Estimates, from a fitted model

# ML-estimated shear modulus [gigapascals]; ML-estimated θ_D [kelvin]; ML-estimated melting point T_m [kelvin]; ML-estimated highest zone-center phonon frequency [cm-1]; ML-estimated enthalpy of formation [eV/atom]
HfFeMo: 71 315 1975 302 -0.20
Ni13Li (space group Fm-3c): 81 461 1564 344 -0.03
Li0.99Hf0.01MgBN2: 35.5 560 1580 1786 -1.09
Al0.5Pt3.5 (space group Pm-3m): 75 250 1814 248 -0.33
Nb0.03Ti0.97B1.97: 261 1188 3450 881 -1.10
Ba0.92Ni4Sb7.4Sn4.6: 43.2 264 1058 214 -0.30
niobium dicarbide: 208 841 2954 822 -0.34
NaSrF3: 30.0 391 1306 375 -3.70
Sm4Ti4Nb2CuO20: 66 468 1870 851 -3.28
CoCl3: 13.6 228 515 382 -0.87
SiSb2O5: 33.6 344 1099 1018 -2.08
Al2Fe2.3Ni0.7Si3O12: 92 705 1698 1009 -2.72
La3Si2C2: 44.3 326 1701 731 -0.61
Y4Ge4S5N6: 44.4 373 1612 752 -1.23
NdWO4Cl: 31.0 282 1562 883 -2.80
Zn0.74Fe0.18Mg0.08Al1.8905Sb0.0995O4: 94 702 1922 833 -2.97
Ni0.99Ge0.01: 82 466 1700 293 -0.02
P0.5Bi0.5: 22.7 184 775 276 -0.02
AlCr4C3: 112 654 1890 680 -0.18
Ti3Si0.94Ge0.06C2: 142 782 2510 676 -0.90
GaFe2C (space group P63/mmc): 86 460 1377 685 -0.07
AlCo2C: 92 540 1645 610 -0.25
Ti3Si0.18Ge0.82C2 (space group P6_3/mmc): 133 731 2480 680 -0.91
Ba0.92Ni4Sb7.96Sn4.04: 43.2 263 1072 207 -0.31